1. cobalt iron boride (Co₅Fe₃B₄) (space group Amm2): ML-DFT-r2SCAN bulk elastic modulus 247 GPa
2. interface of Ge₀.₈₄₃₇₅Si₀.₁₅₆₂₅ with Ge on a (001) Si₀.₆₂₅Ge₀.₃₇₅ substrate: ML-HSE06 + spin-orbit coupling (remark: this method failed a lab check) conduction band offset E_c(Ge) − E_c(Si₀.₁₅₆₂₅Ge₀.₈₄₃₇₅) 0.06 eV
3. Ga₁₀Zn₅Ba₉SiGe₆ (space group P2₁/m): ML-DFT-r2SCAN ħω_p 2.02 eV
4. TiIrAl (space group F-43m), (110) surface, from the bulk band edges: ML-DFT-HSE06 VBM depth below vacuum 4.81 eV